Formula	Space group	Case	Functional	Result
monoclinic CuSn2Bi3	No. 9	-	ML-HSE06 with spin-orbit coupling	predicted band gap 0.0 eV
DyTmTaVSi4	Pnma	(210) surface	ML-r2SCAN+rVV10	work function 4.1 eV